# Neural-network predictions (not simulated directly)

We ran ML-HSE06 with spin–orbit coupling on the junction between AlN and In0.125Al0.25Ga0.625N on AlN(10−10) (remark: this method failed a lab check) and found that its electron barrier from the first layer into the second is -1.39 eV.
When C2H12O4S (#14) is calculated with ML-r2SCAN, the electron effective mass is 2.32 m_e.
When K3NdO8P2 (#11) is calculated with ML-r2SCAN, the hole mass is 11.4 m_e.
When a (0001)-oriented surface of Se4Sn3Zr6 (#194) is calculated with ML-r2SCAN, the surface energy is 0.32 J/m2.
We ran ML-r2SCAN on ErPt2Zn3 (#221) and found that its bulk modulus is 136 GPa.
When a (1 0 1)-oriented surface of C4IrYb3 (#12) is calculated with ML-r2SCAN, the adsorption energy of NH3 by r2SCAN is -1.06 eV.
When a (0 1 0)-oriented surface of B2GdIr2 (#70) is calculated with ML-r2SCAN, the work function is 4.37 eV.
We ran ML-r2SCAN on CeThO4 (Fd-3m) and found that its mean linear thermal expansion at 300 K is 9.5 ppm/K.
We ran ML-r2SCAN on AlLa2P3 (#62) and found that its electron effective mass is 0.37 m_e.
We ran ML-r2SCAN+U on CoO3Rb3 (#163) (remark: without LO-TO splitting) and found that its highest zone-center phonon is 696 cm-1.
When the cubic CdF2 (111)/trigonal Cs2PtC2 (11-20) interface is calculated with ML-r2SCAN+rVV10 with HSE06 band edges, the valence offset (film less substrate) is -5.08 eV.
When Zr3Te3As4S3 (P4mm) is calculated with ML-LDA, the predicted band gap is 0.00 eV.
We ran ML-r2SCAN+rVV10 on Au2Sb2Zn (#72) (remark: without LO-TO splitting) and found that its highest zone-center phonon is 182 cm-1.
When an IrTe2 contact to Si (100) is calculated with ML-r2SCAN, the interface energy is 0.52 J/m².
We ran ML-r2SCAN on a ZrRuSi contact to InGaAs2 (110) and found that its interface energy is 0.81 J/m².
We ran ML-r2SCAN on a MoN contact to GaN (10-10) and found that its interface energy is -1.80 J/m².
We ran ML-HSE06 on MnO3Sr (#185) and found that its electronic permittivity is 4.43.
We ran ML-r2SCAN on Ga3Rh2Y (#63) and found that its plasma frequency is 4.25 eV.
We ran ML-r2SCAN on KO8Te2Tl (#82) and found that its formation energy is -0.99 eV/atom.
When Fe73Co14La13 amorphous alloy is calculated with ML-r2SCAN (remark: a learned potential made the glass), the formation energy is 0.12 eV/atom.
When a (5 3 0)-oriented surface of ordered In0.8Al0.2N (#36) is calculated with ML-r2SCAN, the surface energy is 1.66 J/m2.
We ran ML-r2SCAN+rVV10 on Ag2NNi8 (#12) and found that its predicted band gap is 0.00 eV.
When the junction between β-(Al0.75Ga0.25)2O3 and β-(In0.125Ga0.875)2O3 on β-Al1.25In0.5Ga0.25O3(010) is calculated with an ML model of a dielectric-dependent hybrid with spin–orbit coupling (remark: this method failed a lab check), the hole barrier from the first layer into the second is -0.10 eV.
We ran ML-r2SCAN+rVV10 with HSE06 band edges on Ibam SiS2(010) on I-4 Cu2ZnGeTe4(100), fit 2 and found that its valence offset (film less substrate) is -1.72 eV.
We ran ML-r2SCAN on amorphous HfO2 with a RhZr overlayer (remark: a learned potential made the glass) and found that its unrelaxed work of separation is 3.22 J/m².
When a-Sn24Ge28Se48 is calculated with ML-r2SCAN+rVV10 (remark: a learned potential made the glass), the density is 5.17 g/cm³.
We ran ML-r2SCAN+rVV10 with HSE06 band edges on the trigonal SiO2 (10-10)/spinel ZnAl2S4 (100) interface and found that its valence offset (film less substrate) is -2.37 eV.
When AsLa4Sb7Se24Y4 (#1) is calculated with ML-HSE06+D3, the formation energy is -1.22 eV/atom.
When Tl2SeCl6 (Fm-3m) is calculated with ML-HSE06, the electronic permittivity is 4.46.
When La4P2SeSi (#10) is calculated with ML-r2SCAN+rVV10, the predicted band gap is 0.00 eV.
When Ir5Ni2Pt2 (#12) is calculated with ML-r2SCAN, the plasma frequency is 4.31 eV.
When the tetragonal ZnGa2Se4 (100)/tetragonal VNi3 (101) interface, fit 4 is calculated with ML-r2SCAN+rVV10 (remark: this method failed a lab check), the work of separation is 2.62 J/m².